These calculated values have been blurred a little, so none is exact

With approximate hybrid DFT (HSE06), we obtain for a pair made of interstitial Ga and Al replacing Ga in wurtzite GaN (space group P63mc, #186) (remark: Al_Ga–Ga_i(+3) has rearranged away from the named sites; the host may rearrange around Al_Ga–Ga_i(+1)) an E(3+/+) - E_VBM of 2.06 eV.

Calculations on a pair made of a substitutional N impurity and a substitutional B impurity in diamond cubic Si with approximate hybrid DFT (HSE06) yield an E(0/-) - E_VBM of 1.07 eV.

Calculations on a pair made of La replacing Hf and C replacing O in ferroelectric orthorhombic HfO2 with approximate hybrid DFT (HSE06) yield an E(2-/3-) - E_VBM of 4.04 eV.

Calculations on Zr on Si's site next to interstitial Cu in α-quartz SiO2 (space group P3221) with approximate hybrid DFT (HSE06) (remark: the host may rearrange around Zr_Si–Cu_i(-1)) yield an E(+/-) - E_VBM of 5.65 eV.

Calculations on a pair made of Fe replacing Ga and F replacing O in monoclinic Ga2O3 with approximate hybrid DFT (HSE06) yield an E(+/0) - E_VBM of 2.9 eV.

With approximate hybrid DFT (HSE06), we obtain for a pair made of Mg replacing Si and B replacing C in 4H-SiC (remark: B_C–Mg_Si(+3) can rearrange into a lower defect; B_C–Mg_Si can rearrange into a lower defect) an E(3+/-) - E_VBM of 0.84 eV.

Calculations on Li on Mg's site next to interstitial H in MgO (space group Fm-3m) with approximate hybrid DFT (HSE06) yield an E(0/2-) - E_VBM of 5.58 eV.

With approximate hybrid DFT (HSE06), we obtain for a pair made of interstitial N and Ga replacing Al in wurtzite AlN (space group P63mc, #186) an E(0/-) - E_VBM of 2.36 eV.

Calculations on Hf on Y's site next to Zr on Y's site in cubic Y2O3 (space group Ia-3) with approximate hybrid DFT (HSE06) yield an E(0/-) - E_VBM of 5.9 eV.

Calculations on a pair made of W replacing Hf and Sc replacing Hf in ordered Hf0.5Zr0.5O2 (space group Pc, #7) (modeled as an ordered alloy) with approximate hybrid DFT (HSE06) (remark: some electrons of Sc_Hf–W_Hf(-4) may be the host's own) yield an E(2-/4-) - E_VBM of 5.2 eV.

With approximate hybrid DFT (HSE06), we obtain for a pair made of Sc replacing Zr and Cl replacing O in monoclinic ZrO2 (space group P21/c, #14) an E(2+/0) - E_VBM of 0.6 eV.

With approximate hybrid DFT (HSE06), we obtain for C replacing O in cubic In2O3 (remark: the host may rearrange around C_O(+4)) an E(4+/2+) - E_VBM of 2.43 eV.

Calculations on a pair made of a vacant Al site and Hf replacing Al in sapphire (Al2O3) with approximate hybrid DFT (HSE06) yield an E(-/2-) - E_VBM of 1.18 eV.

With approximate hybrid DFT (HSE06), we obtain for Be on In's site next to C on P's site in zinc-blende InP (space group F-43m) an E(-/2-) - E_VBM of 0.31 eV.